# Approximate values from a learned model for known or invented materials

Calculations on the CaF2(110)/Fe(110) interface with ML-r2SCAN+rVV10 with HSE06 band edges yield a Schottky barrier Φ_n of 3.70 eV. With ML-r²SCAN, we obtain for non-crystalline B-Al-Ni (41 at.% Al and 13 at.% Ni, balance B) (remark: a learned potential made the glass) a gravimetric density of 4.07 g/cm^3. With ML-r2SCAN+rVV10 with HSE06 band edges, we obtain for the YAlO3(100)/Sb(0001) interface a Schottky barrier Φ_n of 3.80 eV. Calculations on non-crystalline Se-S-Ge (8 at.% S and 7 at.% Ge, balance Se) with ML-r2SCAN+rVV10 (remark: a learned potential made the glass) yield a Young's modulus of elasticity of 11.6 GPa. With ML-r²SCAN, we obtain for La3PS2 (Immm) a G of 45.4 GPa. Calculations on non-crystalline Se-As (42 at.% As, balance Se) with ML-r2SCAN+D3 (remark: a learned potential made the glass) yield a formation energy per atom of -0.02 eV atom⁻¹. With ML-r²SCAN, we obtain for the Mn2GeB2 (010) surface (Cmmm) a vacuum work function of 4.63 eV. With ML-r²SCAN, we obtain for the (111) surface of W2B (I4/m) a vacuum work function of 4.48 eV. With ML-r²SCAN, we obtain for SrZn2Ge2Ru4S3O10 (Ibca) an estimated band gap of 0.04 eV. Calculations on non-crystalline silicon zinc hafnium oxide (Si0.58Zn0.26Hf0.16O1.74) with ML-r2SCAN+rVV10 (remark: a learned potential made the glass) yield a Young's modulus of elasticity of 77 GPa. Calculations on ordered Ca0.25Sr0.75MnO3 (R-3m) with ML-r²SCAN yield a compression modulus of 187 GPa. Calculations on the Ca3As3Ga8 (012) surface (Immm) with ML-r²SCAN yield a surface energy per unit area of 0.61 J m-2.